Surrogate-model predictions (not simulated directly)

ZnTe0.5625S0.4375/Al0.375In0.625P heterojunction, (001) orientation, at the in-plane lattice constant of AlP0.8125Sb0.1875 by ML-HSE06 + spin-orbit coupling (remark: this method failed a lab check) => valence-band offset (ZnS0.4375Te0.5625 minus In0.625Al0.375P) 0.37 eV
K2GeF8 [C2/m, monoclinic] by ML-r2SCAN and HSE06 => electronic dielectric constant 1.86
Sr5SnC12 [Pbam] by ML-r2SCAN+rVV10 => predicted energy gap 0.35 eV
Hf8SnGe7 [P-1] by ML-r2SCAN, quasi-harmonic to first order => mean linear thermal expansion coefficient at 300 K from r2SCAN 9.0 ×10⁻⁶ K⁻¹
C6H20N4Si [P-1] by ML-hybrid DFT (HSE06) => predicted energy gap 5.36 eV
CoCsO(MnO3) [Pnma, orthorhombic] by ML-r2SCAN+U => average electron effective mass 5.2 m_e
potassium tetrathiovanadate [Pnma, orthorhombic] by ML-hybrid DFT (HSE06) => predicted energy gap 2.67 eV
(11-20) Y5Hg4Tl surface [P3m1, trigonal] by ML-DFT (r2SCAN) => γ_surf 1.00 J/m^2
VIr [Cmmm, orthorhombic] by ML-DFT (r2SCAN) => room-temperature resistivity 21.5 μΩ-cm
non-crystalline MoSi (atomic ratio Mo:Si = 57:43) by ML-DFT (r2SCAN) (remark: a learned potential made the glass) => dens. 7.63 g/cm³
Y3AlC3 [Pmma, orthorhombic] by ML-DFT (r2SCAN) => room-temperature resistivity 35.6 μΩ-cm
PtCu6Au [Fm-3m] by ML-DFT (r2SCAN) => free-carrier plasma frequency 6.32 eV
Sr2InSbO6 [P21/c], O vacancy, in the growth that favours it most by ML-r2SCAN with HSE06 band edges (remark: further charges may be stable) => formation energy with the Fermi level at midgap 0.31 eV
TaHf2B4 [P63/mmc], (0001) surface by ML-DFT (PBEsol) => vacuum work function 4.47 eV
NaLi3B6H21F [Fm-3m, cubic] by ML-r2SCAN+rVV10 => incompressibility 19.7 GPa
Sr2GaSbO6 [I4/m, tetragonal] by ML-r2SCAN+U => rigidity modulus 88 GPa
MgSnS3 [P-31m, trigonal], T/K = 300 by ML-r2SCAN+rVV10 => lattice contribution to thermal conductivity in the isotopically pure limit 6.6 W/(m K)
Sr6Mg2Ge4B2O17 [R-3c], interstitial O by ML-hybrid DFT (HSE06) (remark: further charges may be stable) => charge-state transition level (1+/0) referenced to the VBM 0.66 eV
Ca2InNbO6 [Fm-3m] by ML-DFT (r2SCAN) => predicted energy gap 3.90 eV
CaBiO3 [Pnma, orthorhombic] by ML-DFT (r2SCAN) => predicted energy gap 0.00 eV
CaO(100) on LaYO3(100) by ML-r2SCAN+rVV10 with HSE06 band edges => valence-band offset (CaO minus LaYO3) 0.53 eV
Mg4SnSe6 [Cc] by ML-r2SCAN+rVV10 => average electron effective mass 0.30 m_e
Li2NdScF8 [I-4] by ML-hybrid DFT (HSE06) (remark: 4f levels left out) => predicted energy gap 9.16 eV
non-crystalline Y–Sc–O (33.6 at.% Y, 6.4 at.% Sc and 60 at.% O) by ML-r2SCAN+rVV10 (remark: a learned potential made the glass) => Young's modulus of elasticity 115 GPa